Surrogate-model predictions for known or invented materials (not first-principles results).

Calculations on a (100) slab of LaVO2(SeO3)2 (space group Aem2) (from the bulk band edges) with ML-r2SCAN meta-GGA yield an electron affinity χ of 5.35 eV.
Calculations on a (105) slab of MgZn4Cd6Sn4O19 (space group I4/mmm) (from the bulk band edges) with ML-HSE06 hybrid DFT yield an electron affinity χ of 4.59 eV.
With ML-HSE06 hybrid DFT, we obtain for a (100) slab of MgSb2S4 (space group Pnma) (from the bulk band edges) an electron affinity χ of 3.71 eV.
Calculations on a (01-12) slab of MgZr(BO3)2 (space group R-3) (from the bulk band edges) with ML-HSE06 hybrid DFT yield an electron affinity χ of 2.69 eV.
With ML-HSE06 hybrid DFT, we obtain for the (110) surface of Ba3TiO5 (space group I4/mcm) (from the bulk band edges) an electron affinity χ of -0.31 eV.
With ML-HSE06 hybrid DFT, we obtain for a (111) slab of NaLu(CO3)2 (space group C2/c) (from the bulk band edges) an electron affinity χ of 1.45 eV.
With ML-r2SCAN meta-GGA, we obtain for a (10-10) slab of BaTh3Mg2Sb6 (space group P6_3) (from the bulk band edges) an electron affinity χ of 3.53 eV.
Calculations on a (100) slab of Pb3ThTi2Se9 (space group Pmm2) (from the bulk band edges) with ML-r2SCAN meta-GGA yield an electron affinity χ of 4.25 eV.
Calculations on a (110) slab of RbI (space group Pm-3m) (from the bulk band edges) with ML-HSE06 hybrid DFT yield an electron affinity χ of 1.01 eV.
With ML-HSE06 hybrid DFT, we obtain for the (001) surface of Bi2CsO4Cl (space group C2/m) (from the bulk band edges) an electron affinity χ of 3.37 eV.
Calculations on a (010) slab of Cs3YCrI9 (space group C2/c) (from the bulk band edges) with ML-r²SCAN+U+rVV10 yield an electron affinity χ of 4.54 eV.
Calculations on a (001) slab of LiY2AsS2 (space group I-4m2) (from the bulk band edges) with ML-HSE06 hybrid DFT yield an electron affinity χ of 3.39 eV.
Calculations on a (102) slab of Nb2FeOsSb2 (space group I-42d) (from the bulk band edges) with ML-r2SCAN meta-GGA yield an electron affinity χ of 3.58 eV.
With ML-r²SCAN+rVV10, we obtain for a (01-13) slab of Ge2La2S5 (space group P-3m1) (from the bulk band edges) an electron affinity χ of 3.45 eV.
Calculations on a (100) slab of spinel ZnY2Se4 (from the bulk band edges) with ML-r2SCAN meta-GGA yield an electron affinity χ of 5.07 eV.
Calculations on a (10-10) slab of SiO2 (space group P3_221) (from the bulk band edges) with ML-r2SCAN meta-GGA yield an electron affinity χ of 2.94 eV.
Calculations on a (20-1) slab of Pb2UO5 (space group C2/c) (from the bulk band edges) with ML-r²SCAN+rVV10 yield an electron affinity χ of 3.58 eV.
With ML-HSE06 hybrid DFT, we obtain for a (10-11) slab of La2ZnHfO6 (space group R-3) (from the bulk band edges) an electron affinity χ of 0.09 eV.
Calculations on the (010) surface of LaFeO2(O2) (space group P-1) (from the bulk band edges) with ML-r2SCAN meta-GGA yield an electron affinity χ of 4.55 eV.
Calculations on a (101) slab of ErTbP2S6 (space group P-1) (from the bulk band edges) with ML-HSE06 hybrid DFT (remark: 4f levels left out) yield an electron affinity χ of 3.76 eV.
With ML-HSE06 hybrid DFT, we obtain for a (110) slab of ordered AlAs0.875P0.125 (space group F-43m) (from the bulk band edges) an electron affinity χ of 3.81 eV.
With ML-HSE06 hybrid DFT, we obtain for the (001) surface of AgHg2BiSe4 (space group I-42m) (from the bulk band edges) an electron affinity χ of 4.82 eV.
Calculations on the (010) surface of SrLaGaS4 (space group P21/m) (from the bulk band edges) with ML-r²SCAN+rVV10 yield an electron affinity χ of 4.09 eV.
Calculations on a (10-1) slab of NaMo3O8 (space group C2/m) (from the bulk band edges) with ML-r²SCAN+U yield an electron affinity χ of 4.80 eV.
With ML-r2SCAN meta-GGA, we obtain for a (100) slab of SrGa2O3S (space group Imm2) (from the bulk band edges) an electron affinity χ of 2.67 eV.
Calculations on a (001) slab of Zn3Cu2O5 (space group Immm) (from the bulk band edges) with ML-r2SCAN meta-GGA yield an electron affinity χ of 3.63 eV.
Calculations on the (01-15) surface of NaYTe2 (space group R-3m) (from the bulk band edges) with ML-r²SCAN+rVV10 yield an electron affinity χ of 3.54 eV.
Calculations on a (101) slab of BiSBr (space group Pnma) (from the bulk band edges) with ML-r²SCAN+rVV10 yield an electron affinity χ of 4.60 eV.
Calculations on a (-311) slab of C11H10Cl2PdIN2S2 (space group P-1) (from the bulk band edges) with ML-HSE06 hybrid DFT yield an electron affinity χ of 3.84 eV.
With ML-HSE06 hybrid DFT, we obtain for a (221) slab of Al2ZrO5 (space group Cmc2_1) (from the bulk band edges) an electron affinity χ of 1.69 eV.
With ML-HSE06 hybrid DFT, we obtain for a (110) slab of C4H8Cl2CoO2 (space group C2/c) (from the bulk band edges) an electron affinity χ of 2.89 eV.
Calculations on a (100) slab of NaAlSn (space group F-43m) (from the bulk band edges) with ML-r2SCAN meta-GGA yield an electron affinity χ of 3.39 eV.